Estimates, from a fitted model

The tabulated ML-estimated thermal conductivity of the cadmium mercury telluride Cd0.9Hg0.1Te is 1.72 W/(m K).
Likewise, the Ga-Be compound GaBe12 (I4/mmm) possesses an ML-estimated Young's modulus of 260 GPa.
Property summary for F6I2SSb: ML-estimated atomic volume, 24.3 Å^3.
ML-estimated band gap of the barium iron oxide Ba0.9Fe0.1O is 2.81 electron volts at RT.
Yes — the room-temperature ML-estimated thermal expansion coefficient of the zirconium titanium tin oxide Zr0.9Ti2.1SnO8 is 8 10⁻⁶/K.
Just to confirm, the room-temperature ML-estimated formation enthalpy of the sodium cobalt oxide Na3Co2O4 is -1.54 eV/atom.
the gallium tin antimonide GaSnSb (RT): ML-estimated bandgap = 0.05 eV
Re: ML-estimated thermal conductivity of Rb3Bi2I6Cl3
It's 0.278 W m⁻¹ K⁻¹.